Estimated by a model fitted to DFT

wurtzite AlN, substitutional Y on the Al site paired with O on the N sublattice at nearest-neighbour distance
functional: ML-predicted HSE06
remark: shallow levels aren't counted
transition level above valence band (+1/0): 4.93 eV

monoclinic ZrO2, vacancy of Zr next to interstitial F
functional: ML-estimated HSE06
remark: shallow levels aren't counted
transition level for -1/-3 relative to the VBM: 2.12 eV

α-quartz SiO2, extra, interstitial Li atom beside substitutional Ca on the Si sublattice
functional: surrogate HSE06
remark: shallow levels aren't counted
thermodynamic charge transition level (0/-1) from the valence band: 2.15 eV

orthorhombic Si2N2O, complex of As in place of one Si atom and a Cr interstitial
functional: ML-predicted HSE06
remark: shallow levels aren't counted
E(-2/-3) − E_VBM: 6.57 eV

bixbyite In2O3 in Ia-3, P_In substitutional defect with Sn at a site normally held by In as its nearest neighbour
functional: estimated HSE06
remark: shallow levels aren't counted
transition level above valence band (+3/+1): 2.24 eV

4H-SiC in P63mc, nearest-neighbour configuration of a single N interstitial and B substituting for Si
functional: ML-predicted HSE06
remark: shallow levels aren't counted
(+1/0) level measured from the valence band maximum: 0.85 eV

zinc-blende ZnSe in F-43m, Cd on Zn's site next to interstitial F
functional: ML-estimated HSE06
remark: shallow levels aren't counted
thermodynamic charge transition level (+1/0) from the valence band: 0.06 eV

cubic Y2O3 in Ia-3, sulfur atom occupying an oxygen site beside carbon replacing an oxygen atom
functional: ML-estimated HSE06
remark: shallow levels aren't counted
thermodynamic charge transition level (+2/+1) from the valence band: 2.99 eV

rhombohedral LaAlO3, Ti_La-O_i pair
functional: ML-HSE06
remark: shallow levels aren't counted
ε(-1/-2) referenced to the valence band edge: 3.79 eV

wurtzite ZnO in P63mc, Zn at an O site beside Ga in place of one Zn atom
functional: ML-predicted HSE06
remark: shallow levels aren't counted
energy of the +3/+2 transition above the valence band top: 1.19 eV

sapphire (Al2O3), Cl on the O sublattice with the Li interstitial as its nearest neighbour
functional: estimated HSE06
remark: shallow levels aren't counted
+2/0 charge-state transition energy above the VBM: 6.92 eV

zinc-blende GaP, C on Ga's site next to O on P's site
functional: estimated HSE06
remark: shallow levels aren't counted
thermodynamic 0/-1 level above the valence band: 1.86 eV

C-type Sc2O3, cadmium at a scandium site paired with fluorine in place of one oxygen atom
functional: ML-predicted HSE06
remark: shallow levels aren't counted
transition level above valence band (+1/0): 0.72 eV

monoclinic HfO2, Mn_Hf-Y_Hf pair
functional: ML-estimated HSE06
remark: shallow levels aren't counted
transition level above valence band (+1/0): 0.72 eV

beta-Si3N4 in P63/m, nearest-neighbor pair of La on the Si site and La substituting for Si
functional: ML-estimated HSE06
remark: shallow levels aren't counted
+1/0 ionization level above the VBM: 0.74 eV

crystalline InGaZnO4, with Ga and Zn ordered in rows, Si on Ga's site next to interstitial O
functional: ML-HSE06
remark: shallow levels aren't counted
position of the +2/+1 level above the VBM: 0.08 eV

rutile GeO2 in P42/mnm, first-neighbour pair formed by a single As atom replacing Ge and the Y-on-Ge substitution
functional: ML-estimated HSE06
remark: shallow levels aren't counted
+1/0 level relative to the VBM: 0.37 eV

alpha-GaN, germanium substituting for gallium next to strontium at a gallium site
functional: ML-HSE06
remark: shallow levels aren't counted
thermodynamic +1/0 level above the valence band: 0.36 eV

tungstenite (WS2) in P63/mmc, Mo_W-Be_i complex
functional: estimated HSE06
remark: shallow levels aren't counted
transition level above valence band (+1/0): 1.04 eV

HfZrO4 in Pc, complex of Sc occupying one Zr site and the In_Zr substitutional defect at nearest-neighbour separation, an ordered alloy
functional: ML-predicted HSE06
remark: shallow levels aren't counted
(+1/0) level measured from the valence band maximum: 0.51 eV

hexagonal La2O3, Na at a La site paired with a vacancy on the O site
functional: ML-predicted HSE06
remark: shallow levels aren't counted
thermodynamic -2/-4 level above the valence band: 5.25 eV

2H-WSe2 in P63/mmc, nearest-neighbour pair of Be substituting for W and Al at a site normally held by W
functional: surrogate HSE06
remark: shallow levels aren't counted
transition level above valence band (-2/-3): 1.14 eV

rock-salt MgO, Ga atom occupying a Mg site next to a C interstitial
functional: surrogate HSE06
remark: shallow levels aren't counted
0/-1 level relative to the VBM: 4.57 eV

β-Ga2O3 in C2/m, interstitial Mn next to interstitial vanadium (V, which isn't a vacancy)
functional: ML-HSE06 hybrid DFT
remark: shallow levels aren't counted
transition level above valence band (+4/+3): 2.09 eV